Rough figures, taken from calculations and perturbed at random

When the Nb_Hf-Si_Hf complex in monoclinic HfO2 (P21/c) is calculated with approximate HSE06, the binding energy at E_F = mid-gap is 0.28 eV.
When Ga on Si's site next to a vacancy of Si in 4H-SiC (P63mc) is calculated with approximate HSE06 (remark: Ga_Si–v_Si(0) can rearrange into a lower defect; Ga_Si–v_Si(-1) can rearrange into a lower defect; Ga_Si–v_Si can rearrange into a lower defect), the ε(0/-1) measured down from the conduction band edge is 2.08 eV.
We ran approximate HSE06 on a V_Ga vacancy beside iron in place of one gallium atom in wurtzite GaN and found that its energy of the -2/-3 transition above the valence band top is 2.65 eV.
When the Pd interstitial in charge state 0 in ZrO2 (P21/c) (monoclinic) is calculated with approximate r2SCAN, the long-range migration barrier (within the (1 0 0) plane) is 1.9 eV.